Machine-learning estimates, not calculations

cubic LaRu₂(111) covered by α-Ta(111) | surrogate r2SCAN+rVV10 | work of separation 3.61 J m-2
Fm-3m YP(100) on Pnma CaH2(011) | surrogate r2SCAN+rVV10 (remark: this method failed a lab check: work of separation) | work of separation 0.87 J m-2
monoclinic TiO(001) covered by tetragonal Hf₂Si(101) | surrogate r2SCAN+rVV10 | work of separation 2.47 J m-2
hexagonal WS₂(0001) covered by tetragonal LaOF(101) | surrogate r2SCAN+rVV10 | work of separation 0.36 J m-2